Values estimated by a neural network (not calculations).

Calculations on CSnTi2 in R-3m, rhombohedral with ML-r2SCAN yield a CIELAB lightness L* of 75.6.
Calculations on Nb3O24P6Sb in Pc, monoclinic with ML-r2SCAN shifted to the HSE06 gap with spin–orbit coupling yield a RI (long-wavelength limit) of 1.85.
With ML-r2SCAN+rVV10 and r2SCAN, we obtain for Al2As3Y in Cc, monoclinic a Frohlich coupling strength for holes of 0.58.
With ML-r2SCAN+rVV10, we obtain for BiKP2Se7(100) in P21/c, monoclinic an estimated Eg(surface) of 1.84 eV.
With ML-r2SCAN, we obtain for Ge20Rh9Ru3Tm8 in R-3m, rhombohedral a reflectance (λ = 550 nm) of 47.8 %.
With ML-r2SCAN, we obtain for Co2SbTi in Fm-3m, cubic a N(EF) of 0.317 per eV per atom.
With ML-r2SCAN, we obtain for Ba2Mg9Ag6Ru in Cm an ε2^inter(0.5 eV) of 115.
With ML-r2SCAN+U, we obtain for AsCaMoO6 in P312, trigonal an estimated V(∂Eg^dir/∂V) of 0.10 eV.